These calculated values have been blurred a little, so none is exact

Within approximate HSE06, interstitial H beside F replacing an O atom in rutile GeO2 (remark: at or just beyond a band edge in HSE06) is found to have a ε(+2/0) − E_V of 3.47 eV.

Zinc replacing a silicon atom next to interstitial silicon in diamond cubic Si (Fd-3m) was studied in approximate HSE06 (remark: Zn_Si–Si_i(0) has rearranged away from the named sites), where its binding energy at E_F = the conduction band's bottom equals 2.66 eV.